Rough figures, taken from calculations and perturbed at random.

Our approximate r²SCAN estimate of the highest TS energy among impurity hops for vacancy-assisted diffusion of substitutional S on O sites in BeO (beryllium oxide) (No. 186, wurtzite, charge state +2) is about 0.80 eV.
System: a film of tetragonal Cu₂ZnGeSe₄(001) on tetragonal LaCuOS(001); functional: approximate r2SCAN+rVV10 with HSE06 band edges; VBM of Cu₂ZnGeSe₄ relative to LaCuOS: about -0.4 eV.
For the VBM of AlAs relative to In₀.₃₁₂₅Ga₀.₆₈₇₅As of AlAs/In0.3125Ga0.6875As on GaAs(001), approximate HSE06+SOC yields about -0.8 eV.
Within approximate PBE0, the transition level ε(0/−) measured from the VBM for a defect pair of substitutional Y on the Al site and substitutional Ca on the Al site in AlN (aluminum nitride) comes to 1.38 eV.
[approximate HSE06] The metastable transition level ε(3+/2+) measured from the VBM for a defect pair of substitutional Ti on the In site and substitutional C on the O site in c-indium oxide is 2.1 eV.
This section concerns vacancy-assisted diffusion of substitutional Mo on Nb sites in Nb (niobium), whose solute-vacancy binding energy (positive = attractive) in approximate r²SCAN is 0.12 eV.
For a-Ti₀.₅₀(Si,Ge)0.50/Si₀.₅Ge₀.₅ contact sample 10 with interstitial Se in the film (site 3, neighbors: 3 Ti, 1 Ge, 3 Si), the change in n-type Schottky barrier height expected from approximate r2SCAN (VASP, unrelaxed) is about 0.11 eV.
Method: approximate r²SCAN; property: minimum energy found with respect to the nearest pair for charge -1 and defect–defect distance 3.83 Å; structure: a defect pair of a Be monovacancy and substitutional F on the O site in alpha-beryllium oxide; value: about 0.97 eV.
